| Compound | Symmetry | Case | Functional | Ionization potential [eV] |
|---|---|---|---|---|
| La₂MgHfO₆ | R3̄, rhombohedral | (112̄6) surface plane, from the bulk band edges | ML-HSE06 | 6.48 |
| AlTaO₄ (aluminium tantalate) | C2/m, monoclinic | (001) surface plane, from the bulk band edges | ML-HSE06 | 8.21 |